A fitted model's guesses for materials that may not exist:

| crystal | symmetry | theory | result |
|---|---|---|---|
| Ti₂Al | Fd-3m | ML-r2SCAN, quasi-harmonic to first order | direction-averaged linear expansion coefficient αL(300 K) computed with the r2SCAN functional 8 ppm/°C |
| MnCoIrSeO₆ | I-4m2 | ML-r2SCAN+U | mean linear CTE at 300 K 7 ppm/°C |